Estimates, from a fitted model

For each compound: ML-estimated band gap E_g [electron-volts]; ML-estimated Debye temperature [kelvin]
Al₁.₅In₀.₅PbS₄ is 2.43 235
BaKCO₃F is 6.29 297
Sr₂Mg₀.₀₆Ni₀.₉₄SO₆ is 4.12 415
Cs₄SiTe₀.₆Se₃.₄ is 2.66 117
BaP₂SnSe₆ is 2.14 170
BeCu₂SnS₄ (Pmn2₁, no. 31) is 1.81 347
BiSb₂S₄Br is 1.49 185
Bi₄Pb₆.₈Zn₀.₂Se₁₃ is 0.29 164